# Properties predicted by machine learning (not calculations)

Sb2Se (P-3m1), (0001) surface | ML-r2SCAN meta-GGA | electron work function 4.7 eV
Rb₂HfCl₆ (rubidium hafnium chloride) (R-3), at 300 K | ML-r2SCAN+rVV10 | isotopically pure lattice thermal conductivity 0.5 W m⁻¹ K⁻¹